Estimates for ideal, clean interfaces

With ML-r2SCAN+rVV10, we obtain for Pm-3m TaIr3(100) on Cmce KO(110) (remark: this method failed a lab check: work of separation) a work of separation of 1.42 J m-2. With ML-r2SCAN+rVV10, we obtain for Fm-3m Pd(110) on an I4/mmm Ca$_{2}$ZnN$_{2}$(001) substrate (remark: this method failed a lab check: work of separation) a work of separation of 1.79 J m-2. With ML-r2SCAN+rVV10, we obtain for C2/c Cu$_{6}$Sn$_{5}$(100) on an Immm CsS(101) substrate (remark: this method failed a lab check: work of separation) a work of separation of 0.83 J m-2. With ML-r2SCAN+rVV10, we obtain for Imma BaAg$_{2}$(011) on a Fm-3m Mg$_{2}$Ge(110) substrate (remark: this method failed a lab check: work of separation) a work of separation of 1.1 J m-2. Calculations on Fm-3m Al(111) on a Pm-3n V$_{3}$Si(111) substrate with ML-r2SCAN+rVV10 yield a work of separation of 3.44 J m-2. With ML-r2SCAN+rVV10, we obtain for Fd-3m Ge(100) on a R-3 Zn$_{2}$SiO$_{4}$(11-20) substrate a work of separation of 1.35 J m-2. Calculations on I4/mmm TaNi$_{2}$(001) on a Cmcm ZrSi(111) substrate with ML-r2SCAN+rVV10 yield a work of separation of 3.96 J m-2. Calculations on I4/mmm NbGa3(101) on R-3c Al2O3(01-12) with ML-r2SCAN+rVV10 (remark: this method failed a lab check: work of separation) yield a work of separation of 1.05 J m-2. With ML-r2SCAN+rVV10, we obtain for Fd-3m LuRh$_{2}$(100) on a Pnma SrCO$_{3}$(101) substrate (remark: this method failed a lab check: work of separation) a work of separation of 1.37 J m-2. With ML-r2SCAN+rVV10, we obtain for Fd-3m C(111) on a Cmcm InVO$_{4}$(010) substrate a work of separation of 2.31 J m-2. Calculations on Cmcm LaRh(010) on a R-3m LaCuO$_{2}$(01-12) substrate with ML-r2SCAN+rVV10 (remark: this method failed a lab check: work of separation) yield a work of separation of 1.15 J m-2. With ML-r2SCAN+rVV10, we obtain for Au(001) on Ta2C(01−12) (anti-CdI2 structure) (remark: this method has passed no lab check, and failed one on pairs that react) a work of separation of 3.51 J m-2. With ML-r2SCAN+rVV10, we obtain for P4/mmm MnPt(101) on a P2$_{1}$ Te$_{2}$O$_{5}$(10-1) substrate (remark: this method failed a lab check: work of separation) a work of separation of 2.25 J m-2. With ML-r2SCAN+rVV10, we obtain for Fm-3m KBr(100) on a Pm-3m K$_{3}$AuO(100) substrate a work of separation of 0.21 J m-2. Calculations on I-43m Pd$_{16}$S$_{7}$(110) on a P4$_{2}$/mnm RuO$_{2}$(100) substrate with ML-r2SCAN+rVV10 yield a work of separation of 1.76 J m-2. With ML-r2SCAN+rVV10, we obtain for P6$_{3}$/mmc MnAs(10-10) on a Pnma La$_{2}$TiO$_{5}$(001) substrate (remark: this method failed a lab check: work of separation) a work of separation of 1.34 J m-2. Calculations on Fd-3m YNi2(111) on Fm-3m Pt(111) with ML-r2SCAN+rVV10 yield a work of separation of 4.41 J m-2. Calculations on P63/mmc BaAgSb(10-12) on P-1 Te3SeO8(001) with ML-r2SCAN+rVV10 yield a work of separation of 0.62 J m-2. Calculations on Pm-3m ScPt$_{3}$(100) on a Fm-3m NaF(100) substrate with ML-r2SCAN+rVV10 (remark: this method failed a lab check: work of separation) yield a work of separation of 0.61 J m-2. Calculations on I4/mmm WSi$_{2}$(110) on a Fddd RuGa$_{2}$(001) substrate with ML-r2SCAN+rVV10 (remark: this method failed a lab check: work of separation) yield a work of separation of 4.49 J m-2. Calculations on a Mg(0001) coating on W5Si3-type Mo$_{5}$Si$_{3}$(101) with ML-r2SCAN+rVV10 (remark: this method has passed no lab check, and failed one on pairs that react) yield a work of separation of 2.35 J m-2. With ML-r2SCAN+rVV10, we obtain for Fm-3m NdSb(100) on P-31c Ti6O(0001) a work of separation of 2.27 J m-2. Calculations on Fm-3m K$_{2}$S(110) on a Pn-3m SiC$_{2}$N$_{4}$(110) substrate with ML-r2SCAN+rVV10 yield a work of separation of 0.54 J m-2. With ML-r2SCAN+rVV10, we obtain for P-62m CaAgAs(10-10) on F-43m InAs(111)A a work of separation of 1.24 J m-2.